Surrogate-model predictions

surrogate HSE06 gives P on O's site next to Ti on Hf's site in monoclinic HfO2 (P21/c) (remark: shallow levels aren't counted) a (2-/3-) CTL above the VBM of 5.65 eV.

surrogate HSE06 predicts that Cl in an interstitial position paired with Ta substituting for Hf in zircon-type HfSiO₄ (remark: shallow levels aren't counted) has a (0/-) CTL above the VBM of 5.11 eV.

ML-predicted HSE06 predicts that Mg substituting for Ca paired with Ga substituting for F in α-CaF₂ (remark: shallow levels aren't counted) has a (4+/2+) CTL above the VBM of 3.3 eV.

ML-predicted HSE06 predicts that La on Zn's site next to Sb on Zn's site in InGaZnO4 (P2/m) (an ordered alloy) (remark: shallow levels aren't counted) has a (2+/+) CTL above the VBM of 2.96 eV.

estimated HSE06 gives Re substituting for Ga paired with Mo substituting for Ga in β-Ga₂O₃ (remark: shallow levels aren't counted) a (5+/4+) CTL above the VBM of 1.08 eV.

ML-predicted HSE06 predicts that In on Zr's site next to interstitial N in HfZrO4 (Pc) (an ordered alloy) (remark: shallow levels aren't counted) has a (2+/+) CTL above the VBM of 1.44 eV.

ML-HSE06 predicts that Al on Ga's site next to interstitial Cu in wurtzite GaN (P63mc) (remark: shallow levels aren't counted) has a (+/-) CTL above the VBM of 3.13 eV.

ML-HSE06 predicts that P substituting for O paired with Ge substituting for Si in zircon (ZrSiO₄) (remark: shallow levels aren't counted) has a (-/3-) CTL above the VBM of 6.17 eV.

surrogate HSE06 gives Sc substituting for Si paired with Mg substituting for Si in alpha-quartz SiO₂ (remark: shallow levels aren't counted) a (-/2-) CTL above the VBM of 4.02 eV.

surrogate HSE06 gives Au on Si's site next to interstitial Cu in diamond cubic Si (Fd-3m) (remark: shallow levels aren't counted) a (+/0) CTL above the VBM of 0.31 eV.

estimated HSE06 predicts that Zr substituting for B paired with P substituting for B in hexagonal BN (remark: shallow levels aren't counted) has a (0/-) CTL above the VBM of 4.26 eV.

ML-estimated HSE06 predicts that a substitutional Cl dopant paired with a substitutional Bi dopant in Ge (remark: shallow levels aren't counted) has a (0/-) CTL above the VBM of 0.7 eV.

estimated HSE06 gives Sn substituting for Al paired with Be substituting for Al in alpha-Al₂O₃ (remark: shallow levels aren't counted) a (2+/+) CTL above the VBM of 0.48 eV.

estimated HSE06 predicts that a native O interstitial paired with As substituting for O in hexagonal La₂O₃ (P-3m1) (remark: shallow levels aren't counted) has a (3+/+) CTL above the VBM of 2.4 eV.

ML-HSE06 gives Na in an interstitial position paired with a substitutional Bi dopant in diamond (C) (remark: shallow levels aren't counted) a (2+/+) CTL above the VBM of 2.14 eV.

ML-HSE06 gives Mg on La's site next to interstitial Li in rhombohedral LaAlO3 (R-3c) (remark: shallow levels aren't counted) a (+/0) CTL above the VBM of 0.36 eV.

surrogate HSE06 predicts that Ni in an interstitial position paired with In substituting for Ti in anatase TiO₂ (I4₁/amd) (remark: shallow levels aren't counted) has a (+/0) CTL above the VBM of 2.48 eV.

surrogate HSE06 gives O substituting for As paired with Ge substituting for Ga in GaAs (remark: shallow levels aren't counted) a (2+/0) CTL above the VBM of 0.33 eV.

surrogate HSE06 gives S substituting for O paired with Nb substituting for In in bixbyite In₂O₃ (remark: shallow levels aren't counted) a (4+/2+) CTL above the VBM of 1.01 eV.

ML-estimated HSE06 gives Se substituting for O paired with C substituting for O in rutile GeO₂ (P4₂/mnm) (remark: shallow levels aren't counted) a (2+/0) CTL above the VBM of 1.99 eV.

ML-predicted HSE06 predicts that F on S's site next to interstitial N in 2H-MoS2 (P63/mmc) (remark: shallow levels aren't counted) has a (0/-) CTL above the VBM of 1.13 eV.